# Estimates from a network trained on simulations for known or invented materials (not first-principles results)

crystal; space group; system; theory; remark; result
CrMgPrS6Sn; Pc; -; ML-r2SCAN+U; -; mh* 2.1 mₑ
Cu3Au(111) on top of β-YF3-type YF3(001); -; -; ML-r2SCAN+rVV10; this method failed a lab check; interfacial cleavage energy 0.6 J m⁻²
CdAg20Bi4Te15S26; Cm; S vacancy, in the growth that favours it most; ML-r2SCAN with HSE06 band edges; further charges may be stable; energy of defect formation with the Fermi level at the gap centre 0.7 eV
melt-quenched amorphous Hf0.41Sn0.21Zr0.2In0.18O1.91; -; -; ML-r2SCAN+rVV10; a learned potential made the glass; mass density ρm 7.6 g/cm^3
Cu2Pd3Se4; Cm; -; ML-r2SCAN+rVV10; -; formation energy from the elements -0.2 eV per atom
orthorhombic GdAlO3(100) on α-B6O(01-12); -; -; ML-r2SCAN+rVV10; this method failed a lab check; work of separation (WoS) 2.7 J m⁻²
AlBiLa2O6; P-31c; -; ML-DFT-r2SCAN; -; electron effective mass 1.0 mₑ
Cd2SeO5; C2/c; -; ML-DFT-r2SCAN; -; modulus of elasticity in shear 36 GPa
single-layer Bi2Se3/graphite interface; -; -; ML-r2SCAN+rVV10 with HSE06 band edges; this method failed a lab check; Schottky barrier Φn -0.6 eV
melt-quenched amorphous Ti0.55In0.33Zn0.12O1.715; -; -; ML-r2SCAN+rVV10; a learned potential made the glass; modulus of elasticity 114 GPa
GaP0.0625As0.9375/Si0.46875Ge0.5Sn0.03125 interface on a (001) GaAs substrate; -; -; ML-HSE06 + spin-orbit coupling; this method failed a lab check; valence band offset ΔEv (positive if lower in Si0.46875Ge0.5Sn0.03125) -0.3 eV
cubic GaP(111)A on trigonal Ni2In3(10-10); -; -; ML-r2SCAN+rVV10; this method failed a lab check; work of separation (WoS) 2.0 J m⁻²